ML estimates for possibly hypothetical materials (not calculations).

With ML-r2SCAN, we obtain for SrWSe4 (space group I41/a) a 13 component of the elastic stiffness tensor in Voigt notation of 25 GPa.